Surrogate-model predictions

When Sn(100) in contact with LaInO3(010) is calculated with estimated r2SCAN+rVV10 (remark: this method failed a lab check: a work of adhesion's change between two substrates), the work of separation is 1.66 J/m². When BiSe2(100)/BaZrO3(110) is calculated with estimated r2SCAN+rVV10, the work of separation is 1.18 J/m².